Note: every value here is a machine-learned estimate of the named method's result; none was calculated or measured. Some random noise has been added.

At the estimated r2SCAN level, the impurity-modified work of separation for the Au(001)/IrO2(110) (rutile structure) interface with an amount of O equivalent to 0.22 ML (remark: not checked against measurements) is 0.8 J/m².
The estimated r2SCAN segregation energy per dopant atom for the P-on-Ge substitution at the Ge(110) face beneath a layer of Pt (remark: an idealized interface) is -1.9 eV.
If estimated r2SCAN is used for the Cu(001)/Sr-ended cubic perovskite-type SrMoO3(001) interface with O at 11.5 atoms per nm² (remark: not checked against measurements), the resulting relaxed work of separation (impurity left on the energetically preferred surface) is 2.2 J/m2.
Turning to Cr(110) on sinoite-type Si2N2O(010) with 8.1 atoms of O per square nanometre trapped beneath the film (remark: this method failed its lab check), the estimated r2SCAN+rVV10 relaxed interfacial work of separation amounts to about 1.7 J/m².
Density functional theory with estimated HSE06 puts the binding energy (cost of moving the two defects far apart, all species neutral) for InP (F-43m) containing one La atom in place of a host In atom and F on the P sublattice as nearest neighbours at about 1.47 eV.
Note on ScSi (CrB type) on Si(111) with Al on the Si sublattice at the interface (remark: an idealized interface): segregation energy (minimum dopant energy over interface sites minus its energy within the semiconductor) with estimated r2SCAN is about -0.98 eV.
This section concerns a pair of adjacent defects in ZrSiO4 comprising vanadium at an interstitial site and a single Mo interstitial, whose pair binding energy (energy of the isolated neutral defects minus that of the neutral pair) in estimated HSE06 is 1.5 eV.
In estimated HSE06, the neutral-pair binding energy associated with a complex of the Na_i defect and one F atom in an interstitial position at nearest-neighbour separation in bulk 2H-MoS2 is 1.2 eV.
In the case of the first-neighbour pair formed by H substituting for P and N at a site normally held by P in GaP (F-43m), the neutral complex binding energy from estimated HSE06 is 0.36 eV.
Estimated interface segregation energy for N substituting for Si at the interface between Cd and Si(110) (remark: an idealized interface) (estimated r2SCAN): about -2.24 eV.
